Neural-network predictions for possibly hypothetical materials (not simulated directly).

Calculations on C4H12F6N2Ge [C2/c] with ML-r²SCAN+SOC yield an Eg (r2SCAN+SOC) of 7.05 eV.

Calculations on Ac2HfO5 [Pnma] with ML-r²SCAN+SOC yield an Eg (r2SCAN+SOC) of 4.22 eV.

With ML-r²SCAN+SOC, we obtain for MnGe2O4 [P42/mbc] an Eg (r2SCAN+SOC) of 1.78 eV.

With ML-r²SCAN+SOC, we obtain for BaIn2Si2O8 [Amm2] an Eg (r2SCAN+SOC) of 3.47 eV.

Calculations on HgBeTe2 [Pna21] with ML-r²SCAN+SOC yield an Eg (r2SCAN+SOC) of 1.23 eV.

With ML-r²SCAN+SOC, we obtain for Cs6H3ClF2 [Cm] an Eg (r2SCAN+SOC) of 3.65 eV.

Calculations on C14F18Br2N2 [C2] with ML-r²SCAN+SOC yield an Eg (r2SCAN+SOC) of 3.61 eV.

With ML-r²SCAN+SOC, we obtain for CuZnF5 [P21/c] an Eg (r2SCAN+SOC) of 1.34 eV.

With ML-r²SCAN+SOC, we obtain for MoH35Rh15S4N5O18 [P21/c] an Eg (r2SCAN+SOC) of 0.43 eV.

Calculations on GeTePd2S3 [Aem2] with ML-r²SCAN+SOC yield an Eg (r2SCAN+SOC) of 0.70 eV.

With ML-r²SCAN+SOC, we obtain for Mg2AlNbN4 [Pmn21] an Eg (r2SCAN+SOC) of 3.63 eV.

With ML-r²SCAN+SOC, we obtain for Ir2Si3S3 [R-3] an Eg (r2SCAN+SOC) of 1.38 eV.

Calculations on CrPSeS3 [C2/m] with ML-r²SCAN+SOC yield an Eg (r2SCAN+SOC) of 1.46 eV.

With ML-r²SCAN+SOC, we obtain for C26H24N2O6 [P-1] an Eg (r2SCAN+SOC) of 2.55 eV.

Calculations on Bi4Pb2Se4SO3 [R-3m] with ML-r²SCAN+SOC yield an Eg (r2SCAN+SOC) of 0.22 eV.

Calculations on ZnWS2O2 [C2/m] with ML-r²SCAN+SOC yield an Eg (r2SCAN+SOC) of 1.31 eV.